# Machine-learning estimates

Within ML-DFT (r2SCAN), CaMnIrP2 [I-4m2] is found to have a bare plasma frequency ωpl of 2.37 eV. The (211) surface of BiIn3S2 [I4/mmm] was studied in ML-r2SCAN+rVV10, where its work function Φ equals 4.26 eV. Within ML-r2SCAN+rVV10 with HSE06 band edges, Pm-3m NiAl(110) on P4/nmm LaOF(001) (remark: this method failed a lab check) is found to have a φBn of 3.03 eV. amorphous 73.1B2O3·19.2In2O3·7.7WO3 was studied in ML-r2SCAN+rVV10 (remark: a learned potential made the glass), where its material density equals 3.39 g/cm³. Within ML-hybrid DFT (HSE06), hexagonal Sn7Br2F12 [#174] is found to have a high-frequency dielectric constant of 3.73. Within ML-DFT (r2SCAN), tetragonal SrAg2Ge2 [#139] is found to have a bulk modulus B of 69 GPa. orthorhombic Sc3Zn2Al [#65] was studied in ML-DFT (r2SCAN), where its estimated band gap equals 0.00 eV. Within ML-r2SCAN+rVV10 with HSE06 band edges, Re (0001)/ThO2 (110) (fluorite type) is found to have a φBn of 2.77 eV. Ta3Ag deposited on amorphous ZrO2, interfacial oxygen 2 nm⁻² was studied in ML-DFT (r2SCAN) (remark: a learned potential made the glass; this method failed a lab check), where its effective work function (EWF) equals 3.88 eV. monoclinic Ga5BiO4 [#12] was studied in ML-DFT (r2SCAN), where its heat of formation equals -1.28 eV atom⁻¹. Within ML-DFT (r2SCAN), Zn and In on each other's sites in Zn3In [Pm-3m] (charge: 0) is found to have an antisite pair formation energy (nearby sites) of 0.12 eV. Within an ML model of the study of adsorption in HSE06 (starting from r2SCAN's structures), the (100) surface of LaRuIrP2 [I-4m2] is found to have a NH3 adsorption energy (HSE06) of -1.08 eV.